VZnIr4Si2 in R-3m by ML-r²SCAN → ε2^inter(1.25 eV) 23.5
Al₄₈Ga₂₄Cu₇Ag in Pnma, No. 62 by ML-r²SCAN → ε2^inter(1.25 eV) 63
Pd₁₅InBi₄ in P4/mmm, No. 123 by ML-r²SCAN → ε2^inter(1.25 eV) 33.1
BPd7Rh3O16 in C2/m by ML-r²SCAN → ε2^inter(1.25 eV) 9.5
W₃Mn₃C in Fd3̄m, No. 227 by ML-r²SCAN → ε2^inter(1.25 eV) 40.6
SrLaAg3Au2 in P-62m by ML-r²SCAN → ε2^inter(1.25 eV) 22.4
La₆Mn₂Fe₁₃Pd₁₈ in R3m, No. 160 by ML-r²SCAN → ε2^inter(1.25 eV) 30.7
Ti₈BiAs₂C₃ in I4mm, No. 107 by ML-r²SCAN → ε2^inter(1.25 eV) 26.8
CaAu₅Ga in I4̄m2, No. 119 by ML-r²SCAN → ε2^inter(1.25 eV) 34.6
Ca2Zn6Ge3 in P-62m by ML-r²SCAN → ε2^inter(1.25 eV) 14.0
Ca₃Mg₂GaNi₁₂ in P4/mbm, No. 127 by ML-r²SCAN → ε2^inter(1.25 eV) 33.0
Si₂NbPt in P4/mmm, No. 123 by ML-r²SCAN → ε2^inter(1.25 eV) 26.6
Ti₁₅CoNi₇Pt₉ in P6₃/mcm, No. 193 by ML-r²SCAN → ε2^inter(1.25 eV) 33.7
Ni₄IrPd in P4/mmm, No. 123 by ML-r²SCAN → ε2^inter(1.25 eV) 41.9
PrGeSi in Imma, No. 74 by ML-r²SCAN → ε2^inter(1.25 eV) 34.8
CrAl₂Rh in P4/mmm, No. 123 by ML-r²SCAN → ε2^inter(1.25 eV) 24.1
CuAgV₂ in P4/mmm, No. 123 by ML-r²SCAN → ε2^inter(1.25 eV) 27.1
LaTi2In in P4/mmm by ML-r²SCAN → ε2^inter(1.25 eV) 38.1
Ca2AlIr3Ga4 in P-4m2 by ML-r²SCAN → ε2^inter(1.25 eV) 30.9
Sm3FeRu3Rh2 in R-3m by ML-r²SCAN → ε2^inter(1.25 eV) 47.6
Ca8Si2Zn in C2/m by ML-r²SCAN → ε2^inter(1.25 eV) 19.0
V9Ga4Ge3B12 in P3 by ML-r²SCAN → ε2^inter(1.25 eV) 28.9
Ca₃Pt₂V₃ in Cmcm, No. 63 by ML-r²SCAN → ε2^inter(1.25 eV) 23.5
V₂AgTe₄ in Cm, No. 8 by ML-r2SCAN+rVV10 → ε2^inter(1.25 eV) 11.8